Surrogate-model predictions for materials that may not exist (not calculations).

1. KNaAgSbS4 (I-4, tetragonal): ML-r²SCAN+rVV10 mean electron effective mass 0.46 electron masses
2. Y3Ni3Si (Cmcm, orthorhombic), neutral Ni vacancy (V_{Ni}), Ni-rich: ML-DFT-r2SCAN formation energy 1.21 eV
3. Ca2Ir (111) surface (Fm-3m, cubic): ML-DFT-r2SCAN work function 2.58 eV
4. Ta8Nb5V15Au4 (I4/mmm): ML-r²SCAN+rVV10 bulk modulus 182 GPa
5. Sc3Al4 (Cmcm, orthorhombic): ML-DFT-r2SCAN plasma frequency 3.03 eV
6. La2MgTiO6 (P21/c, monoclinic): ML-DFT-r2SCAN (remark: without LO-TO splitting) highest zone-center phonon frequency 707 cm⁻¹
7. RbOCN (Pbcn, orthorhombic): ML-DFT-r2SCAN electronic permittivity by r2SCAN 2.27
8. melt-quenched amorphous Cu–Hf–B–P (12 at.% Cu, 3 at.% Hf, 68 at.% B and 17 at.% P, ρ = 2.797 g/cm³): ML-r²SCAN+rVV10 (remark: a learned potential made the glass) Young's modulus 295 GPa
9. K0.5Ag0.5NbO3/PbTiO3 on PrScO3(001): an ML model of a dielectric-dependent hybrid with spin–orbit coupling (remark: this method failed a lab check) hole barrier from the first layer into the second -0.69 eV
10. crystalline ScZrN2 on top of ZrO2, with 7 interfacial O atoms per nm²: ML-DFT-r2SCAN (remark: a learned potential made the glass; this method failed a lab check) effective work function 3.62 eV
11. junction between AlP0.6875As0.3125 and AlP, (001) orientation, at the in-plane lattice constant of Al0.0625Ga0.9375P: ML-HSE06 with spin–orbit coupling (remark: this method failed a lab check) hole barrier from the first layer into the second 0.30 eV
12. Ba3Hf3VTe2Pd3Se9 (P-1, triclinic): ML-DFT-HSE06 estimated band gap 0.44 eV
13. Li8HfBeZnO8 (P42/mnm, tetragonal): ML-r²SCANh formation energy -2.40 eV per atom
14. interface between TiGa3 and InP (110): ML-DFT-r2SCAN interface energy 0.96 J/m²
15. NbO(AsO4) (P212121, orthorhombic): ML-DFT-r2SCAN (remark: without LO-TO splitting) highest zone-center phonon frequency 1033 cm⁻¹
16. Ca3Au4Ga7 (C2/m, monoclinic): ML-DFT-r2SCAN estimated band gap 0.00 eV
17. LiY5Te2C13 (I4mm, tetragonal), neutral C vacancy (V_{C}), C-rich: ML-DFT-r2SCAN formation energy 0.64 eV
18. Mn3Fe4Ge6O24 (P-1, triclinic): ML-r²SCAN+U+rVV10, with HSE06's ε∞ static dielectric constant 15.1
19. FeRh4Zn2Pt (P4/mmm, tetragonal): ML-DFT-r2SCAN plasma frequency 4.70 eV
20. Na3Li3Y4O9 (R3m, rhombohedral): ML-DFT-HSE06 electronic permittivity 3.11
21. Rb2TaUO6 (100) surface (Fm-3m, cubic): ML-DFT-r2SCAN ionization potential 2.60 eV
22. BeTi on amorphous Al2O3 with 4.5 O/nm² between them: ML-DFT-r2SCAN (remark: a learned potential made the glass; this method failed a lab check) effective work function 3.73 eV
23. Pd(001) on HfC(110) (rock salt structure): ML-r²SCAN+rVV10 (remark: this method failed a lab check) work of separation 4.62 J/m²
24. ML PdSe2 on a Ca2N electrode: ML-r²SCAN+rVV10 with HSE06 band edges (remark: this method failed a lab check) electron barrier 0.94 eV